Surrogate-model predictions

crystal	space group	system	functional	remark	result
c-boron arsenide	-	pair made of a fluorine dopant on an arsenic site and the boron vacancy	estimated HSE06 hybrid DFT	shallow levels aren't counted	(2-/-) double acceptor level above the valence band 1.65 eV
zircon-type ZrSiO$_4$	-	pair made of a manganese dopant on a silicon site and a sodium dopant on a silicon site	ML-estimated HSE06 hybrid DFT	-	binding energy of the complex (Mn$_\text{Si}^{+}$ + Na$_\text{Si}^{0}$ -> (Mn$_\text{Si}$–Na$_\text{Si}$)$^{+}$, positive means attraction) 0.83 eV
HfSiO4	I41/amd	In on Si's site next to Ni on Hf's site	ML-estimated HSE06 hybrid DFT	-	binding energy of the complex (In$_\text{Si}^{+}$ + Ni$_\text{Hf}^{+}$ -> (In$_\text{Si}$–Ni$_\text{Hf}$)$^{2+}$, positive means attraction) 0.84 eV
fluorite cerium dioxide	-	pair made of a nitrogen dopant on an oxygen site and interstitial nickel	ML-estimated HSE06 hybrid DFT	shallow levels aren't counted	(5+/6+) transition level above the valence band 0.98 eV
alpha-Al2O3	R-3c	C on O's site next to Sn on Al's site	ML-estimated HSE06 hybrid DFT	-	binding energy of the complex (C$_\text{O}^{6+}$ + Sn$_\text{Al}^{+}$ -> (C$_\text{O}$–Sn$_\text{Al}$)$^{7+}$, positive means attraction) -3.04 eV
gallium(III) nitride	-	interstitial silver (Ag$_\text{i}$) diffusion, q=+1	surrogate r2SCAN meta-GGA	-	migration barrier 0.86 eV
quartz (silicon dioxide)	P3$_2$21, No. 154	pair made of interstitial iron and interstitial hydrogen	surrogate HSE06 hybrid DFT	-	binding energy of the complex (Fe$_\text{i}^{+}$ + H$_\text{i}^{+}$ -> (Fe$_\text{i}$–H$_\text{i}$)$^{2+}$, positive means attraction) -1.15 eV
bixbyite indium(III) oxide	Ia-3, No. 206	pair made of a strontium dopant on an indium site and a tungsten dopant on an indium site	ML-predicted HSE06 hybrid DFT	-	binding energy of the complex (E$_F$ = E$_v$ + E$_g$/2, positive means attraction) 1.32 eV
gallium antimonide	-	pair made of a chlorine dopant on an antimony site and a germanium dopant on a gallium site	ML-estimated HSE06 hybrid DFT	-	binding energy of the complex (p-type limit, E$_F$ = E$_v$, positive means attraction) -0.35 eV
baddeleyite (zirconium dioxide)	-	pair made of a silicon dopant on a zirconium site and interstitial sodium	ML-predicted HSE06 hybrid DFT	-	binding energy of the complex (Fermi level at the host's own trapped hole's level, positive means attraction) 0.18 eV
aluminum nitride	-	pair made of an arsenic dopant on a nitrogen site and a hafnium dopant on an aluminum site	estimated HSE06 hybrid DFT	shallow levels aren't counted	(+/2+) double donor level above the valence band 0.74 eV
wurtzite BeO	P63mc	W on Be's site next to interstitial Cr	ML-HSE06 hybrid DFT	shallow levels aren't counted	(4-/3-) transition level above the valence band 9.35 eV
monoclinic HfO2	P21/c	interstitial Cr next to interstitial N	ML-estimated HSE06 hybrid DFT	-	binding energy of the complex (Cr$_\text{i}^{+}$ + N$_\text{i}^{3-}$ -> (Cr$_\text{i}$–N$_\text{i}$)$^{2-}$, positive means attraction) 1.5 eV
zinc-blende GaAs	F-43m	Fe on Ga's site next to a vacancy of As	estimated HSE06 hybrid DFT	-	binding energy of the complex (p-type limit, E$_F$ = E$_v$, positive means attraction) 0.68 eV
alpha-stannous oxide	-	pair made of a beryllium dopant on a tin site and a fluorine dopant on an oxygen site	ML-predicted HSE06 hybrid DFT	-	binding energy of the complex (n-type limit, E$_F$ = E$_c$, positive means attraction) 0.73 eV
β-silicon nitride	-	pair made of a germanium dopant on a silicon site and a zinc dopant on a silicon site	ML-HSE06 hybrid DFT	-	binding energy of the complex (Ge$_\text{Si}^{0}$ + Zn$_\text{Si}^{2-}$ -> (Ge$_\text{Si}$–Zn$_\text{Si}$)$^{2-}$, positive means attraction) -0.05 eV